Machine-learning estimates, not calculations

Task: estimate the estimated r2SCAN+rVV10 result for R-3m Ba2NF(10-14) on P4/nmm LaSF(001).
Answer: ideal work of separation 0.73 J/m²

Task: estimate the estimated r2SCAN+rVV10 result for cubic Nb3Pt (100)/scheelite-type CaWO4 (001) (remark: this method failed a lab check: work of separation).
Answer: ideal work of separation 1.96 J/m²

Task: estimate the estimated r2SCAN+rVV10 result for orthorhombic CrB (111)/orthorhombic Sr2Ge (100) (remark: this method failed a lab check: work of separation).
Answer: ideal work of separation 1.52 J/m²

Q: What does estimated r2SCAN+rVV10 give for cubic ScS (100)/monoclinic Pd7Se2 (001)?
A: The ideal work of separation is 2.09 J/m².